Estimated by a model fitted to DFT

We ran estimated r2SCAN+rVV10 on a Pd₇Se₄ (110)/Sr₂ZnN₂ (110) junction (remark: this method failed a lab check: work of separation) and found that its W_sep is 1.59 J m⁻².
We ran estimated r2SCAN+rVV10 on Im-3m Cr(111) on C2/c Nb2O5(100) (remark: this method failed a lab check: work of separation) and found that its W_sep is 2.58 J m⁻².
When a K (111)/Ti (0001) junction is calculated with estimated r2SCAN+rVV10, the W_sep is 0.91 J m⁻².
We ran estimated r2SCAN+rVV10 on a LaCd (110)/PdGa (110) junction and found that its W_sep is 2.7 J m⁻².
When a TaB₂ (101̄2)/CsH (100) junction is calculated with estimated r2SCAN+rVV10 (remark: this method failed a lab check: work of separation), the W_sep is 1.36 J m⁻².
When an InPS₄ (100)/monoclinic Ga₂O₃ (100) junction is calculated with estimated r2SCAN+rVV10, the W_sep is 0.25 J m⁻².
We ran estimated r2SCAN+rVV10 on an Y₂BiO₂ (001)/Pt₃Si (110) junction and found that its W_sep is 3.33 J m⁻².
When an Ag (110)/YN (100) junction is calculated with estimated r2SCAN+rVV10 (remark: this method failed a lab check: work of separation), the W_sep is 1.1 J m⁻².
When an YGa₂ (112̄0)/ZrSi₂ (010) junction is calculated with estimated r2SCAN+rVV10, the W_sep is 2.84 J m⁻².
We ran estimated r2SCAN+rVV10 on a Co₂MnSn (110)/PbF₂ (110) junction (remark: this method failed a lab check: work of separation) and found that its W_sep is 1.06 J m⁻².
When P63/mmc Ti2AlC(0001) on Pm-3m HfIr3(100) is calculated with estimated r2SCAN+rVV10, the W_sep is 6.25 J m⁻².
When P4/nmm LaSF(001) on R-3m NaLuS2(0001) is calculated with estimated r2SCAN+rVV10, the W_sep is 0.34 J m⁻².
We ran estimated r2SCAN+rVV10 on Mo-ended Mo₃Si (110) with a Nb (110) overlayer (remark: this method has passed no lab check, and failed one on pairs that react) and found that its W_sep is 4.67 J m⁻².
When a Co₂FeGa (111)/YGe (001) junction is calculated with estimated r2SCAN+rVV10, the W_sep is 3.15 J m⁻².
We ran estimated r2SCAN+rVV10 on a Ti₂InN (0001)/Hf₃AlN (001) junction and found that its W_sep is 3.72 J m⁻².
We ran estimated r2SCAN+rVV10 on Ir(001) on YB2(10−11) (aluminium diboride structure) (remark: this method has passed no lab check, and failed one on pairs that react) and found that its W_sep is 4.47 J m⁻².
We ran estimated r2SCAN+rVV10 on a Nb₃Pt (110)/Ti₃Ge (110) junction and found that its W_sep is 3.92 J m⁻².
We ran estimated r2SCAN+rVV10 on a MgSiAs₂ (001)/PrOCl (001) junction and found that its W_sep is 0.45 J m⁻².
We ran estimated r2SCAN+rVV10 on a DyH₂ (111)/Rb₂PtCl₆ (111) junction (remark: this method failed a lab check: work of separation) and found that its W_sep is 1.26 J m⁻².
When a TaTe₂ (201̄)/Ru₅Si₃ (010) junction is calculated with estimated r2SCAN+rVV10, the W_sep is 1.39 J m⁻².
When P63/mmc Be(0001) on Cmc21 Ca3Ti2O7(100) is calculated with estimated r2SCAN+rVV10 (remark: this method failed a lab check: work of separation), the W_sep is 1.27 J m⁻².
When a ScAl₃ (100)/LaSF (001) junction is calculated with estimated r2SCAN+rVV10 (remark: this method failed a lab check: work of separation), the W_sep is 1.45 J m⁻².
We ran estimated r2SCAN+rVV10 on HfSi₂ (111) with a Sr (001) overlayer (remark: this method has passed no lab check, and failed one on pairs that react) and found that its W_sep is 1.8 J m⁻².
We ran estimated r2SCAN+rVV10 on an AlInN₂ (010) [wurtzite (10-10)]/BP (111)B junction and found that its W_sep is 2.93 J m⁻².